# Neural-network predictions (not simulated directly)

formula, symmetry, functional, result
Ca3SbAs, Pmmn, ML-r2SCAN + SOC, valence spin splitting 0.0 meV
FrKLi2I4, P2/m, ML-r2SCAN + SOC, conduction spin splitting 0 meV
Rb3CrCl6, P-31c, ML-r2SCAN+U, gap slope with pressure 10 meV/GPa
Fe2RuAu2O9, C2, ML-r2SCAN+U, lead of parallel spins over the best other order -65 meV per magnetic atom
La2Ba2Zn, Cmmm, ML-r²SCAN, width of hyperbolic range 0.00 eV
Sc2W3Ge4, P21/c, ML-r²SCAN, cohesive energy 5.6 eV/atom
CaCoGa4, Pmma, ML-r²SCAN, elastic constant (C33) 135 GPa
CaV3Sb4, Pc, ML-r²SCAN, reflectance (633 nm) 46 %